Machine-learning estimates (not calculations):

the SrTi0.5Sn0.5O3/Ca0.5Ba0.5SnO3 heterojunction on Ba0.5Ca0.5SnO3(001) was studied in an ML model of a dielectric-dependent hybrid + SOC (remark: this method failed a lab check), where its hole barrier from the first layer into the second equals 0.42 eV.
β-Al1.25Ga0.75O3/β-Al1.5In0.25Ga0.25O3 on β-Al0.75Ga1.25O3(−201) was studied in an ML model of a dielectric-dependent hybrid + SOC (remark: this method failed a lab check), where its hole barrier from the first layer into the second equals -0.18 eV.
SrZr0.5Hf0.5O3/Ba0.5Pb0.5ZrO3 on PbSnO3(001) was studied in an ML model of a dielectric-dependent hybrid + SOC (remark: this method failed a lab check), where its hole barrier from the first layer into the second equals -1.04 eV.
Within an ML model of a dielectric-dependent hybrid + SOC, the β-In1.25Al0.75O3/β-Al1.25In0.25Ga0.5O3 heterojunction on β-In0.5Ga1.5O3(−201) (remark: this method failed a lab check) is found to have a hole barrier from the first layer into the second of 0.51 eV.
the Y0.5La0.5ScO3/NaSbO3 heterojunction on KTaO3(001) was studied in an ML model of a dielectric-dependent hybrid + SOC (remark: this method failed a lab check), where its hole barrier from the first layer into the second equals 0.57 eV.
the PbTiO3/Na0.5K0.5NbO3 heterojunction on KTaO3(001) was studied in an ML model of a dielectric-dependent hybrid + SOC (remark: this method failed a lab check), where its hole barrier from the first layer into the second equals 0.98 eV.
the KNbO3/CaGe0.5Sn0.5O3 heterojunction on K0.5Na0.5Ta0.75Nb0.25O3(001) was studied in an ML model of a dielectric-dependent hybrid + SOC (remark: this method failed a lab check), where its hole barrier from the first layer into the second equals 0.52 eV.
Within an ML model of a dielectric-dependent hybrid + SOC, the AgNbO3/Ca0.5Ba0.5SnO3 heterojunction on SrTiO3(001) (remark: this method failed a lab check) is found to have a hole barrier from the first layer into the second of 1.53 eV.
the Ag0.5K0.5NbO3/LaScO3 heterojunction on BaTiO3(001) was studied in an ML model of a dielectric-dependent hybrid + SOC (remark: this method failed a lab check), where its hole barrier from the first layer into the second equals 0.38 eV.
Within an ML model of a dielectric-dependent hybrid + SOC, SrHf0.5Ti0.5O3/YScO3 on SrTiO3(001) (remark: this method failed a lab check) is found to have a hole barrier from the first layer into the second of -0.19 eV.
the LaBi0.25Ga0.75O3/Ag0.5K0.5NbO3 heterojunction on LaInO3(001) was studied in an ML model of a dielectric-dependent hybrid + SOC (remark: this method failed a lab check), where its hole barrier from the first layer into the second equals -0.02 eV.
the β-Al0.25In0.25Ga1.5O3/β-AlGa0.75In0.25O3 heterojunction on β-Al0.25In0.25Ga1.5O3(−201) was studied in an ML model of a dielectric-dependent hybrid + SOC (remark: this method failed a lab check), where its hole barrier from the first layer into the second equals 0.17 eV.